Surrogate-model predictions

| Compound | Method | Remark | Result |
|---|---|---|---|
| TaS2(0001) (P6_3/mmc) on Pt3Te4(0001) (R-3m) | ML-estimated r²SCAN+rVV10 | - | ideal work of separation (W_sep) 0.4 J/m^2 |
| TiB(101) (Pnma) on LaZn5(10-10) (P6/mmm) | ML-estimated r²SCAN+rVV10 | - | ideal work of separation (W_sep) 3.2 J/m^2 |
| Pm-3m CoGa(110) on P63/mmc Hf(0001) | ML-estimated r²SCAN+rVV10 | - | ideal work of separation (W_sep) 4.2 J/m^2 |
| Mo(110) deposited on C54-type TiSi2(001) | ML-estimated r²SCAN+rVV10 | this method has passed no lab check, and failed one on pairs that react | separation work 4.5 J/m^2 |
| Rb2ZnCl4(010) (Pnma) on ZnS(110) (F-43m) | ML-estimated r²SCAN+rVV10 | - | ideal work of separation (W_sep) 0.4 J/m^2 |
| PdTe(10-10) (P6_3/mmc) on BaSiO3(001) (P2_12_12_1) | ML-estimated r²SCAN+rVV10 | this method failed a lab check: work of separation | ideal work of separation (W_sep) 0.3 J/m^2 |
| Ti(10-11) (P6_3/mmc) on Bi2GeO5(110) (Cmc2_1) | ML-estimated r²SCAN+rVV10 | this method failed a lab check: work of separation | ideal work of separation (W_sep) 4.7 J/m^2 |
| P63/mcm Ti5Si3(0001) on R-3m As(0001) | ML-estimated r²SCAN+rVV10 | - | ideal work of separation (W_sep) 2.3 J/m^2 |
| SrAg5(10-10) (P6/mmm) on MgH2(100) (P4_2/mnm) | ML-estimated r²SCAN+rVV10 | this method failed a lab check: work of separation | ideal work of separation (W_sep) 0.9 J/m^2 |
| Pm-3m ScRh3(111) on Pnma ScAlO3(100) | ML-estimated r²SCAN+rVV10 | this method failed a lab check: work of separation | ideal work of separation (W_sep) 2 J/m^2 |
| Pm-3m Ti3AlN(100) on P6/mmm ZrB2(10-11) | ML-estimated r²SCAN+rVV10 | - | ideal work of separation (W_sep) 3.4 J/m^2 |
| I-42d CuGaSe2(110) on Cmcm Sr2Ta2O7(010) | ML-estimated r²SCAN+rVV10 | - | ideal work of separation (W_sep) 0.7 J/m^2 |
| Rh(111) on LaGaO3(010) (orthorhombic perovskite structure) | ML-estimated r²SCAN+rVV10 | this method failed a lab check: a work of adhesion's change between two substrates | separation work 2.1 J/m^2 |
| P6/mmm AlB2(0001) on P312 SrGeTeO6(11-20) | ML-estimated r²SCAN+rVV10 | this method failed a lab check: work of separation | ideal work of separation (W_sep) 3.9 J/m^2 |
| Fm-3m CaO(100) on P-3m1 AgScSe2(10-14) | ML-estimated r²SCAN+rVV10 | - | ideal work of separation (W_sep) 0.7 J/m^2 |
| InSb(110) (F-43m) on ScPdSb(110) (F-43m) | ML-estimated r²SCAN+rVV10 | - | ideal work of separation (W_sep) 1.8 J/m^2 |
| Y3Ge5(011) (Fdd2) on SrHg(110) (Pm-3m) | ML-estimated r²SCAN+rVV10 | - | ideal work of separation (W_sep) 1.7 J/m^2 |
| Mo5Ge3(100) (I4/mcm) on TiS3(10-1) (P2_1/m) | ML-estimated r²SCAN+rVV10 | this method failed a lab check: work of separation | ideal work of separation (W_sep) 1.6 J/m^2 |
| Pm-3n Nb3Te(100) on P6/mmm ZrB2(11-20) | ML-estimated r²SCAN+rVV10 | - | ideal work of separation (W_sep) 4.5 J/m^2 |
| Sn(100) (I4_1/amd) on ZrH2(101) (I4/mmm) | ML-estimated r²SCAN+rVV10 | - | ideal work of separation (W_sep) 1.5 J/m^2 |
| P63/mmc Ti2InN(10-10) on Pm-3m CoAl(100) | ML-estimated r²SCAN+rVV10 | - | ideal work of separation (W_sep) 3.4 J/m^2 |
| P4/nmm Ta2Se(001) on Pnma HfSi(001) | ML-estimated r²SCAN+rVV10 | - | ideal work of separation (W_sep) 0.8 J/m^2 |
| GdAlO3(100) (Pnma) on MgSc2S4(110) (Fd-3m) | ML-estimated r²SCAN+rVV10 | - | ideal work of separation (W_sep) 1.2 J/m^2 |
| ZrO2(101) (P4_2/nmc) on Ag3PS4(100) (Pmn2_1) | ML-estimated r²SCAN+rVV10 | - | ideal work of separation (W_sep) 0.7 J/m^2 |
| Co2B(101) (I4/mcm) on CuInSe2(110) (I-42d) | ML-estimated r²SCAN+rVV10 | this method failed a lab check: work of separation | ideal work of separation (W_sep) 1.7 J/m^2 |
| FeRh(110) (Pm-3m) on LuMg(110) (Pm-3m) | ML-estimated r²SCAN+rVV10 | - | ideal work of separation (W_sep) 3.2 J/m^2 |
| P-4m2 AlInP2(001) [zincblende (100)] on I4/mmm Sr2TiO4(001) | ML-estimated r²SCAN+rVV10 | - | ideal work of separation (W_sep) 1.1 J/m^2 |
| Tl(10-11) (P6_3/mmc) on Nb6C5(11-1) (C2/m) | ML-estimated r²SCAN+rVV10 | - | ideal work of separation (W_sep) 1.9 J/m^2 |
| ThSe(100) (Fm-3m) on ZnRh2O4(100) (Fd-3m) | ML-estimated r²SCAN+rVV10 | this method failed a lab check: work of separation | ideal work of separation (W_sep) 5 J/m^2 |
| Ta3AlC2(0001) (P6_3/mmc) on LaFeO3(100) (Pnma) | ML-estimated r²SCAN+rVV10 | this method failed a lab check: work of separation | ideal work of separation (W_sep) 2.5 J/m^2 |
| Cr(100) (Im-3m) on BaZrN2(001) (P4/nmm) | ML-estimated r²SCAN+rVV10 | this method failed a lab check: work of separation | ideal work of separation (W_sep) 1.1 J/m^2 |
| TaO2(110) (P4_2/mnm) on Pt2B(0001) (P6_3/mmc) | ML-estimated r²SCAN+rVV10 | - | ideal work of separation (W_sep) 2 J/m^2 |